* amorphous SiO2/HfO2 stack with an oxide layer whose cations are 50% terbium and 50% thulium: ML-r²SCAN (remark: a learned potential made the glass; this method failed a lab check; the HfO2 is largely crystalline) threshold voltage shift -0.329 V
* amorphous SiO2/HfO2 with an oxide layer of Sr, at 3.6×10¹⁴ cations/cm²: ML-r²SCAN (remark: a learned potential made the glass; this method failed a lab check; the HfO2 is largely crystalline) threshold voltage shift -1.148 V
* amorphous SiO2/HfO2 stack with an oxide layer whose cations are 75% zirconium and 25% titanium: ML-r²SCAN (remark: a learned potential made the glass; this method failed a lab check; the HfO2 is largely crystalline) threshold voltage shift -0.063 V
* amorphous SiO2/HfO2 stack with an oxide layer whose cations are 75% thorium and 25% samarium: ML-r²SCAN (remark: a learned potential made the glass; this method failed a lab check; the HfO2 is largely crystalline) threshold voltage shift -0.405 V
* amorphous SiO2/HfO2 stack with an oxide layer whose cations are 75% calcium and 25% thorium: ML-r²SCAN (remark: a learned potential made the glass; this method failed a lab check; the HfO2 is largely crystalline) threshold voltage shift -0.771 V
* amorphous SiO2/HfO2 with an oxide layer of 75% Dy and 25% Pm: ML-r²SCAN (remark: a learned potential made the glass; this method failed a lab check; the HfO2 is largely crystalline) threshold voltage shift -0.430 V
* amorphous SiO2/HfO2 with an oxide layer of Pm, at 3.6×10¹⁴ cations/cm²: ML-r²SCAN (remark: a learned potential made the glass; this method failed a lab check; the HfO2 is largely crystalline) threshold voltage shift -0.546 V
* amorphous SiO2/HfO2 stack with an oxide layer whose cations are 75% praseodymium and 25% magnesium: ML-r²SCAN (remark: a learned potential made the glass; this method failed a lab check; the HfO2 is largely crystalline) threshold voltage shift -0.567 V
* amorphous SiO2/HfO2 stack with an oxide layer whose cations are 75% cerium and 25% germanium: ML-r²SCAN (remark: a learned potential made the glass; this method failed a lab check; the HfO2 is largely crystalline) threshold voltage shift -0.467 V
* amorphous SiO2/HfO2 stack with an oxide layer whose cations are 75% titanium and 25% actinium: ML-r²SCAN (remark: a learned potential made the glass; this method failed a lab check; the HfO2 is largely crystalline) threshold voltage shift -0.238 V
* amorphous SiO2/HfO2 stack with an oxide layer whose cations are 75% lanthanum and 25% rubidium: ML-r²SCAN (remark: a learned potential made the glass; this method failed a lab check; the HfO2 is largely crystalline) threshold voltage shift -1.021 V
* amorphous SiO2/HfO2 with an oxide layer of Y: ML-r²SCAN (remark: a learned potential made the glass; this method failed a lab check; the HfO2 is largely crystalline) threshold voltage shift -0.389 V